* Na₃Ag₃As₂ in No. 166: ML-r²SCAN+rVV10 electron effective mass m* 0.209 m_e
* Ca₄CuGeI₄Cl₂ in No. 12: ML-r²SCAN+rVV10 electron effective mass m* 0.70 m_e
* RaAg2SiTeS3 in Cm: ML-r²SCAN+rVV10 electron effective mass m* 0.260 m_e
* Rh4H14Cl4N2Pb in P-1: ML-r²SCAN+rVV10 electron effective mass m* 1.25 m_e
* CNSOF₅ in No. 2: ML-r²SCAN electron effective mass m* 11.1 m_e
* InVMoO₇ in No. 2: ML-r²SCAN+U electron effective mass m* 7.3 m_e
* Zn₂BeS₂F₂ in No. 115: ML-r²SCAN electron effective mass m* 0.34 m_e
* C₁₀F₁₈La₂N₄O₁₀ in No. 2: ML-r²SCAN+rVV10 electron effective mass m* 17.6 m_e
* C₂H₄BiN₃S₂ in No. 44: ML-r²SCAN+rVV10 electron effective mass m* 0.91 m_e
* Ho(OH)Se in P31c: ML-r²SCAN electron effective mass m* 0.79 m_e
* K2Sn(AsO4)2 in P-3: ML-r²SCAN electron effective mass m* 0.52 m_e
* Ca₂HBr₂F in No. 115: ML-r²SCAN+rVV10 electron effective mass m* 0.74 m_e
* Li₄CoTiO₆ in No. 5: ML-r²SCAN+U electron effective mass m* 9.7 m_e
* SnAl₂Se₄ in No. 82: ML-r²SCAN+rVV10 electron effective mass m* 0.72 m_e
* Mg₆HgMnO₈ in No. 123: ML-r²SCAN+U electron effective mass m* 0.35 m_e
* BaAgAuF₆ in No. 59: ML-r²SCAN electron effective mass m* 5.7 m_e
* disodium hydrogen phosphate in No. 14: ML-r²SCAN, without spin-orbit coupling, over all directions electron effective mass m* 0.50 m_e
* B₅P₂H₄C₅I₃Cl₃ in No. 2: ML-r²SCAN+rVV10 electron effective mass m* 1.95 m_e
* C₁₈H₁₆O₅ in No. 2: ML-r²SCAN+rVV10 electron effective mass m* 8.9 m_e
* Cs3SCl in Pnma, carriers: electrons: ML-HSE06 with spin-orbit coupling where it matters, over all directions electron effective mass m* 0.40 m_e
* KSrScCl₆ in No. 163: ML-r²SCAN+rVV10 electron effective mass m* 29 m_e
* SrMg2Br6 in P-31m: ML-r²SCAN+rVV10 electron effective mass m* 0.32 m_e
* MgGe₂Se₅ in No. 122: ML-r²SCAN+rVV10 electron effective mass m* 0.46 m_e
* SrNaP in I41md: ML-r²SCAN+rVV10 electron effective mass m* 0.253 m_e
* LaFe(AsO₄)₂ in No. 10: ML-r²SCAN+U electron effective mass m* 26.4 m_e
* Rb₂NaCuCl₆ in No. 225: ML-r²SCAN+rVV10 electron effective mass m* 1.21 m_e
* NiZr₂AsO₆ in No. 146: ML-r²SCAN+U electron effective mass m* 8.6 m_e
* Tl₂SiTe₂S in No. 84: ML-r²SCAN+rVV10 electron effective mass m* 0.43 m_e
* La₆CoSn₂S₁₄ in No. 143: ML-r²SCAN electron effective mass m* 14.9 m_e
* C₃₂H₃₄N₂O₂S₂ in No. 2: ML-r²SCAN+rVV10 electron effective mass m* 5.8 m_e
* Ba₃Sr₃Gd₂Lu₂O₁₂ in No. 21: ML-r²SCAN electron effective mass m* 0.74 m_e
* RbNaLi₂H₈ in No. 1: ML-r²SCAN electron effective mass m* 0.89 m_e